* (110)-oriented GeO2 surface [C2/m]: ML-r²SCAN+rVV10 surface energy per unit area 1.1 J m-2
* (100)-oriented MoP12Tc2 surface [C2/c]: ML-r²SCAN+rVV10 surface energy per unit area 1.5 J m-2
* HfSiAlOxNy glass (Hf:Si:Al = 59:22:19, O:N = 77:23): ML-r²SCAN with HSE06's shift (remark: a learned potential made the glass; this method failed a lab check) predicted Tauc optical gap 4.2 eV
* NO2Sc8 [P-3m1]: ML-r2SCAN bulk modulus K 91 GPa